# Neural-network predictions (not simulated directly)

When single-layer arsenene contacted by bismuth (0001) is calculated with ML-r2SCAN+rVV10 with HSE06 band edges (remark: this method failed a lab check), the electron barrier is 0.52 eV. We ran ML-r²SCAN on cubic TiV3N4 in Pm-3m, cubic and found that its resistivity at 300 K is 40.0 μΩ cm. We ran ML-r²SCAN on amorphous Si49La32Y19 oxide (remark: a learned potential made the glass) and found that its estimated gap with tail states is 4.57 eV. When rhombohedral HfNb5ZnMoIrC6 in R-3m, rhombohedral is calculated with ML-r²SCAN, the shear modulus is 139 GPa. We ran ML-HSE06 + spin-orbit coupling on In0.1875Al0.125Ga0.6875As/Al0.5625Ga0.4375P on AlAs0.5625P0.4375(001) (remark: this method failed a lab check) and found that its hole barrier from the first layer into the second is 0.81 eV. We ran ML-r²SCAN on orthorhombic Ga2Hf5O13 in Cmcm, orthorhombic (remark: without LO-TO splitting) and found that its highest zone-center phonon is 813 cm-1. When the amorphous Ti0.6Nb0.4O2.2/SiGe3 insulator-semiconductor interface is calculated with ML-r2SCAN with hybrid band edges (remark: a learned potential made the glass; this method failed a lab check), the electron barrier is 0.72 eV. We ran ML-r²SCAN on orthorhombic SrCa2MoN4 in Pbca, orthorhombic and found that its electron effective mass is 1.91 m_e.